Estimated by a model fitted to DFT

Calculations on a PtTe (0001)/RbHoS2 (11-20) stack with surrogate r2SCAN+rVV10 (remark: this method failed a lab check: work of separation) yield a work of separation per unit area of 0.4 J/m^2.

With surrogate r2SCAN+rVV10, we obtain for Fm-3m CaS(100) on I41/amd ThCl4(001) a work of separation per unit area of 0.4 J/m^2.

Calculations on a cubic cadmium selenide (100)/cobalt(II) oxide (100) stack with surrogate r2SCAN+rVV10 yield a work of separation per unit area of 0.9 J/m^2.

Calculations on a cadmium fluoride (111)/sodium fluoride (100) stack with surrogate r2SCAN+rVV10 yield a work of separation per unit area of 0.5 J/m^2.

With surrogate r2SCAN+rVV10, we obtain for a ThNi2 (0001)/bismuth iridate (111) stack a work of separation per unit area of 4.6 J/m^2.

Calculations on a Mo3Ge (100)/hexagonal carbon (0001) stack with surrogate r2SCAN+rVV10 yield a work of separation per unit area of 1 J/m^2.

With surrogate r2SCAN+rVV10, we obtain for a copper zinc silicon sulfide (010)/SrMg2N2 (0001) stack a work of separation per unit area of 1 J/m^2.

With surrogate r2SCAN+rVV10, we obtain for an aluminum (111)/tetragonal germanium dioxide (110) stack (remark: this method failed a lab check: work of separation) a work of separation per unit area of 1.3 J/m^2.

With surrogate r2SCAN+rVV10, we obtain for a TiRu (111)/KLaO2 (10-14) stack (remark: this method failed a lab check: work of separation) a work of separation per unit area of 1.6 J/m^2.

Calculations on a potassium niobate (100)/strontium hafnate (010) stack with surrogate r2SCAN+rVV10 yield a work of separation per unit area of 1.1 J/m^2.

With surrogate r2SCAN+rVV10, we obtain for a silver (100)/barium calcium tungstate (110) stack (remark: this method failed a lab check: work of separation) a work of separation per unit area of 0.8 J/m^2.

With surrogate r2SCAN+rVV10, we obtain for I-4 ZnIn2Te4(100) on Fm-3m NaI(100) a work of separation per unit area of 0.2 J/m^2.

Calculations on a platinum manganese (001)/LaAsTe (001) stack with surrogate r2SCAN+rVV10 (remark: this method failed a lab check: work of separation) yield a work of separation per unit area of 2 J/m^2.

Calculations on a vanadium (100)/barium trisulfide (100) stack with surrogate r2SCAN+rVV10 (remark: this method failed a lab check: work of separation) yield a work of separation per unit area of 4.3 J/m^2.

Calculations on a tantalum monoboride (001)/titanium nitride (100) stack with surrogate r2SCAN+rVV10 yield a work of separation per unit area of 3.2 J/m^2.

Calculations on a tin diselenide (0001)/copper aluminum diselenide (101) stack with surrogate r2SCAN+rVV10 yield a work of separation per unit area of 0.2 J/m^2.

Calculations on a gold (111)/RbLaSe2 (0001) stack with surrogate r2SCAN+rVV10 (remark: this method failed a lab check: work of separation) yield a work of separation per unit area of 0.4 J/m^2.

Calculations on a lead iodide (0001) [4H polytype]/YCuS2 (100) stack with surrogate r2SCAN+rVV10 yield a work of separation per unit area of 0.2 J/m^2.

With surrogate r2SCAN+rVV10, we obtain for an α-W (100)/antimony telluride (0001) stack (remark: this method failed a lab check: work of separation) a work of separation per unit area of 2.7 J/m^2.

With surrogate r2SCAN+rVV10, we obtain for a ditantalum nitride (0001)/MgAg (110) stack a work of separation per unit area of 3 J/m^2.

With surrogate r2SCAN+rVV10, we obtain for a hafnium digermanide (001)/Sc3InN (110) stack a work of separation per unit area of 2.1 J/m^2.

With surrogate r2SCAN+rVV10, we obtain for Pmmn TaNi3(010) on C2/m TiO(001) a work of separation per unit area of 3.7 J/m^2.

Calculations on a palladium sulfide (101)/magnesium germanide (110) stack with surrogate r2SCAN+rVV10 yield a work of separation per unit area of 1.7 J/m^2.

Calculations on Fm-3m PtSn2(110) on Fm-3m Co2FeAl(110) with surrogate r2SCAN+rVV10 yield a work of separation per unit area of 2.7 J/m^2.